Machine-learning estimates, not calculations

Pb(001) on a baryte-type BaSO4(100) substrate by estimated r2SCAN+rVV10 (remark: this method failed a lab check: a work of adhesion's change between two substrates) => work of separation 0.36 J/m²
Fd-3m LaPt2(111) on P4/mmm FePt(101) by estimated r2SCAN+rVV10 => work of separation 3.14 J/m²
RhSi(100) [P213]/Co2AlSi2(0001) [P-3m1] interface by estimated r2SCAN+rVV10 => work of separation 2.75 J/m²
SrMg(100) [Pm-3m]/ThOS(001) [P4/nmm] interface by estimated r2SCAN+rVV10 (remark: this method failed a lab check: work of separation) => work of separation 1.02 J/m²
Zr3O(0001) [R-3c]/MoO2(010) [P21/c] interface by estimated r2SCAN+rVV10 => work of separation 4.33 J/m²
P-3m1 PdTe2(0001) on P4/nmm AgLaOS(001) by estimated r2SCAN+rVV10 (remark: this method failed a lab check: work of separation) => work of separation 0.98 J/m²
P-4m2 CdZnTe2(100) [zincblende (110)] on R-3c LaAlO3(10-14) by estimated r2SCAN+rVV10 => work of separation 0.63 J/m²
P21/m Bi2In4S9(001) on R-3m SrCN2(01-12) by estimated r2SCAN+rVV10 => work of separation 0.82 J/m²
Sc2C(0001) [P-3m1]/SnSe(010) [Cmcm] interface by estimated r2SCAN+rVV10 (remark: this method failed a lab check: work of separation) => work of separation 1.92 J/m²
Nb3Se4(11-20) [P63/m]/Mo3Ga(100) [Pm-3n] interface by estimated r2SCAN+rVV10 => work of separation 2.09 J/m²
Pd(001) on an Al-terminated 211 MAX-type Nb2AlC(0001) substrate by estimated r2SCAN+rVV10 (remark: this method has passed no lab check, and failed one on pairs that react) => work of separation 5.24 J/m²
I41md TaP(001) on P4/mmm TiAl(101) by estimated r2SCAN+rVV10 => work of separation 4.24 J/m²
MoSi2(101) [I4/mmm]/AuSn(10-10) [P63/mmc] interface by estimated r2SCAN+rVV10 => work of separation 1.93 J/m²
Ta(110) [Im-3m]/TiCoSb(100) [F-43m] interface by estimated r2SCAN+rVV10 (remark: this method failed a lab check: work of separation) => work of separation 3.51 J/m²
Cu(110) [Fm-3m]/ZnSiO3(100) [C2/c] interface by estimated r2SCAN+rVV10 (remark: this method failed a lab check: work of separation) => work of separation 1.62 J/m²
I4/mcm Mo5Si3(110) on P63/mmc Tc(0001) by estimated r2SCAN+rVV10 => work of separation 4.97 J/m²
Cmcm YGe(111) on I-42d MgGeAs2(100) by estimated r2SCAN+rVV10 (remark: this method failed a lab check: work of separation) => work of separation 1.57 J/m²
MgAu(110) [Pm-3m]/LaYO3(001) [Pnma] interface by estimated r2SCAN+rVV10 (remark: this method failed a lab check: work of separation) => work of separation 1.12 J/m²
Ti3AlC2(0001) [P63/mmc]/CaSnO3(0001) [R-3] interface by estimated r2SCAN+rVV10 (remark: this method failed a lab check: work of separation) => work of separation 2.9 J/m²
Cr3Si(100) [Pm-3n]/TaN(100) [Fm-3m] interface by estimated r2SCAN+rVV10 => work of separation 4.35 J/m²
Ti3Al(10-10) [P63/mmc]/HgIn(10-14) [R-3m] interface by estimated r2SCAN+rVV10 => work of separation 2.47 J/m²
FeCo(110) [Pm-3m]/OsP2(101) [Pnnm] interface by estimated r2SCAN+rVV10 (remark: this method failed a lab check: work of separation) => work of separation 3.43 J/m²
BaAg2(011) [Imma]/Ni2Ge(001) [Pnma] interface by estimated r2SCAN+rVV10 => work of separation 2.15 J/m²
Ir(111) [Fm-3m]/ZrIr3(111) [Pm-3m] interface by estimated r2SCAN+rVV10 => work of separation 5.89 J/m²